Surrogate-model predictions

ML-estimated r2SCAN+rVV10 run on rhombohedral MoB₂(101̄4)/tetragonal TaNi₂(112) stack finished: work of separation = 4.55 J/m²
ML-estimated r2SCAN+rVV10 run on hexagonal ScB₂(101̄1)/cubic HfIr₃(110) stack finished: work of separation = 4.67 J/m²